Surrogate-model predictions

At the ML-HSE06 level, Mn migration by the vacancy mechanism in SiC (F-43m) (3C, on C's site, paired with a vacancy of C, charge -2) shows a migration barrier of 4.42 eV.